Task: estimate the ML model of a dielectric-dependent hybrid + SOC result for β-Al1.25In0.5Ga0.25O3/β-Al1.25Ga0.75O3 on β-Ga2O3(010) (remark: this method failed a lab check).
Answer: conduction band offset E_c(second layer) − E_c(first layer) 0.9 eV